Estimated by a model fitted to DFT

cubic MgAu(110) grown on orthorhombic perovskite YScO3(100) | ML-predicted r2SCAN+rVV10 (remark: this method failed a lab check: work of separation) | W_sep: 1.34 J/m^2
Fd-3m YIr2(100) on I4/mmm Pt2Si(112) | ML-predicted r2SCAN+rVV10 | W_sep: 3.9 J/m^2
P63/mmc Ho(0001) on P63/mcm Y5Ge3(10-10) | ML-predicted r2SCAN+rVV10 | W_sep: 2.49 J/m^2
tetragonal PaAs2(001) grown on cubic ScPd3(111) | ML-predicted r2SCAN+rVV10 | W_sep: 2.45 J/m^2
L12 Ni3Si(100) grown on cubic Ni3Ge(100) | ML-predicted r2SCAN+rVV10 | W_sep: 6.1 J/m^2
P63/mmc Zr2InN(0001) on P63/mmc Ru(10-10) | ML-predicted r2SCAN+rVV10 | W_sep: 5.34 J/m^2
tetragonal TaAs(103) grown on cubic Laves phase LuIr2(110) | ML-predicted r2SCAN+rVV10 | W_sep: 3.22 J/m^2
cubic CoGa(111) grown on L12 PaIr3(100) | ML-predicted r2SCAN+rVV10 | W_sep: 4.39 J/m^2
orthorhombic Cu2SnTe3(010) grown on β-Mg2Si(110) | ML-predicted r2SCAN+rVV10 (remark: this method failed a lab check: work of separation) | W_sep: 1.25 J/m^2
L12 Ni3Si(110) grown on tetragonal NbAs(101) | ML-predicted r2SCAN+rVV10 | W_sep: 3.62 J/m^2
cubic Sr3SnO(110) grown on trigonal Zr5Te6(11-20) | ML-predicted r2SCAN+rVV10 | W_sep: 0.89 J/m^2
hexagonal ZnO(0001)A grown on orthorhombic AlInN2(010) [wurtzite (10-10)] | ML-predicted r2SCAN+rVV10 | W_sep: 2.48 J/m^2